Compound	Functional	Remark	ΔEf [eV/atom]
(GeO₂)₀.₆₀₁(Ta₂O₅)₀.₂₈₇(Nb₂O₅)₀.₀₇(Al₂O₃)₀.₀₄₂ glass	ML-r²SCAN+rVV10	a learned potential made the glass	-2.48
La₀.₅₂Zr₀.₁₉Al₀.₁₉Hf₀.₁O₀.₇₂₂N₀.₆₁₅ glass	ML-r²SCAN+rVV10	a learned potential made the glass	-2.62